Predictions of a model fitted to DFT (not first-principles results):

With ML-r2SCAN meta-GGA, we obtain for YPt$_4$Sn$_6$ (I-42m, No. 121) a 650 nm reflectance of 50.0 %. Calculations on Sr$_3$Pt$_8$Cu (R3m, No. 160) with ML-r2SCAN meta-GGA yield a 650 nm reflectance of 59.5 %. With ML-r2SCAN meta-GGA, we obtain for Zr$_4$PTe$_3$ (Cmmm, No. 65) a 650 nm reflectance of 47.3 %. With ML-r2SCAN meta-GGA, we obtain for SrCa$_5$Cd$_3$ (P6$_3$/mcm, No. 193) a 650 nm reflectance of 72.6 %. With ML-r2SCAN meta-GGA, we obtain for CaSc$_2$Zr$_3$Bi$_6$ (C2/m, No. 12) a 650 nm reflectance of 44.2 %. With ML-r2SCAN meta-GGA, we obtain for Y$_3$Zr$_3$OsAs$_2$ (P-62m, No. 189) a 650 nm reflectance of 49.8 %. Calculations on SrY$_2$Zn$_3$ (P4/mmm, No. 123) with ML-r2SCAN meta-GGA yield a 650 nm reflectance of 50.3 %. Calculations on La$_3$Zr$_3$AlZn$_2$Ir$_4$ (Cm, No. 8) with ML-r2SCAN meta-GGA yield a 650 nm reflectance of 50.6 %. Calculations on NiPt$_2$Zn$_4$ (R-3m, No. 166) with ML-r2SCAN meta-GGA yield a 650 nm reflectance of 68.7 %. Calculations on Mg$_2$Ga$_6$C (Fm-3m, No. 225) with ML-r2SCAN meta-GGA yield a 650 nm reflectance of 74.2 %. With ML-r2SCAN meta-GGA, we obtain for IrRhGaGe (F-43m, No. 216) a 650 nm reflectance of 50.3 %. With ML-r2SCAN meta-GGA, we obtain for YAg$_2$Ga (P6$_3$/mmc, No. 194) a 650 nm reflectance of 45.1 %. Calculations on Nb$_2$IrCu (Pmm2, No. 25) with ML-r2SCAN meta-GGA yield a 650 nm reflectance of 58.5 %. Calculations on NbCoPd (P6$_3$/mmc, No. 194) with ML-r2SCAN meta-GGA yield a 650 nm reflectance of 58.8 %. With ML-r2SCAN meta-GGA, we obtain for GaAl$_3$Ta$_2$ (R-3m, No. 166) a 650 nm reflectance of 54.7 %. With ML-r2SCAN meta-GGA, we obtain for BaAlAs (Cmcm) a 650 nm reflectance of 32.6 %. With ML-r2SCAN meta-GGA, we obtain for SiNi$_4$Ge$_3$As$_8$ (P2$_1$/m, No. 11) a 650 nm reflectance of 54.3 %. Calculations on V$_5$Mo (P-3m1, No. 164) with ML-r2SCAN meta-GGA yield a 650 nm reflectance of 57.2 %. With ML-r2SCAN meta-GGA, we obtain for Ni$_3$ZnGa$_3$Ge (R-3m, No. 166) a 650 nm reflectance of 55.5 %. With ML-r2SCAN meta-GGA, we obtain for Ba5Pr3AgPt3 (P21/m) a 650 nm reflectance of 55.3 %. Calculations on Ir$_2$AuB (Cmcm, No. 63) with ML-r2SCAN meta-GGA yield a 650 nm reflectance of 58.4 %. With ML-r2SCAN meta-GGA, we obtain for MgTiCu$_4$In$_2$ (P4/mmm, No. 123) a 650 nm reflectance of 52.4 %. With ML-r2SCAN meta-GGA, we obtain for SrCo$_3$In$_2$ (P6/mmm, No. 191) a 650 nm reflectance of 53.5 %. With ML-r2SCAN meta-GGA, we obtain for La$_4$Y$_4$ScCr$_7$C$_{12}$ (Cmcm, No. 63) a 650 nm reflectance of 45.1 %. With ML-r2SCAN+rVV10, we obtain for Sr$_2$GaSn$_2$Pd$_{15}$ (P2/m, No. 10) a 650 nm reflectance of 60.0 %. With ML-r2SCAN meta-GGA, we obtain for TiRe$_2$V$_2$Si$_6$ (Cmmm, No. 65) a 650 nm reflectance of 46.6 %. With ML-r2SCAN meta-GGA, we obtain for SrNiInPt$_5$ (Ibam, No. 72) a 650 nm reflectance of 61.4 %. With ML-r2SCAN meta-GGA, we obtain for Ca2In6CuNi (P4/mbm) a 650 nm reflectance of 69.5 %. With ML-r2SCAN meta-GGA, we obtain for Hf$_4$AlN$_2$ (Cmmm, No. 65) a 650 nm reflectance of 49.9 %. With ML-r2SCAN meta-GGA, we obtain for IrZnIn (Pnma) a 650 nm reflectance of 58.7 %. With ML-r2SCAN meta-GGA, we obtain for Ca$_3$Pt$_8$Al (R3m, No. 160) a 650 nm reflectance of 54.7 %. Calculations on ThMnAl$_4$Ge (P6/mmm, No. 191) with ML-r2SCAN meta-GGA yield a 650 nm reflectance of 59.7 %.